Estimates, from a fitted model

# ML-estimated linear thermal expansion coefficient [ppm/K]; ML-estimated shear modulus [gigapascals]; ML-estimated Debye θ [kelvin]; ML-estimated heat conductivity [W m⁻¹ K⁻¹]
K₂₄Si₁₃₆: 8.6 51 487 15.1
Ce₂Ni₁₂Ge₇: 12.9 62 343 7.4
Zr₅PB₂: 8.1 93 428 15.7
SmNi₂Pd₂C: 11.1 51 285 14.6
EuNb₂S₆: 12.1 27.5 263 1.83
K4ZrS7: 27.7 12.0 237 1.01
Pt₀.₄Rh₀.₆ [Fm-3m]: 8.5 120 380 106
SrCsCl₃: 32.5 10.7 185 1.05
Sr₄YBi₃O₁₀: 12.1 33.5 290 1.17
V₅Pb₃ [I4/mcm]: 13.2 45.9 244 4.23
B₆As₀.₉Sb₀.₁: 5.1 166 953 46.9
CaSnF₆: 20.8 14.9 259 4.03
Ti₁.₀₁₅S₁.₉Se₀.₁: 17.3 28.5 328 3.78
Hf0.8Zr0.2O0.94: 7.7 121 430 5.6
ErIO: 17.6 25.2 201 3.07
NaY(MoO₄)₂: 12.0 33.2 366 2.98
ZrFe₄Te₂O₁₄: 6.6 89 572 6.8
Ni₂PO₄OH: 10.5 52 521 4.52
Nd₀.₁Yb₀.₉NbO₄: 7.3 71 446 3.13
Ba0.38K0.62O2: 31.8 14.2 249 1.31
Ca3Al2Si6O18: 6.2 67 680 3.21
Ga6P: 14.8 35.9 288 16.7
SnTeO4: 12.9 28.1 281 2.69
TlGaF₄: 18.7 23.3 251 1.35